Estimates, from a fitted model

Table. ML-estimated total thermal conductivity [W/(m K)].
Na6GaP3 1.77
potassium sodium bismuth telluride K0.1Na0.9BiTe2 0.58
CrGeSe3 2.78
Zr2Zn3S7 1.58
Tb2GeAs2 5.3
BaGeTe3 0.58
Nb2ZnS6 3.15
potassium cerium silver selenide K2CeAg3Se4 0.64
silver magnesium gallium telluride AgMg2GaTe4 1.38
AsCl5 1.33
zirconium ruthenium antimonide ZrRuSb 9.3
zinc magnesium selenide Zn0.91Mg0.09Se 5.6
scandium silver telluride ScAgTe2 1.00
Ba3Ir2 2.72
Sr-Al-Sn compound Sr5Al2Sn6 3.32
iron bismuth sulfide Fe0.97Bi4.03S7 1.00
Ga0.25Yb1.75Si2O7 4.41
KEuMo2O8 2.82
thallium bismuth oxide TlBiO2 1.86
copper gallium tin sulfide CuGa1.52Sn0.48S4 1.95
In4MgP4O 6.6
SiCN2 62
aluminum antimonide AlSb3 12.2
Ca9Si4O5 4.98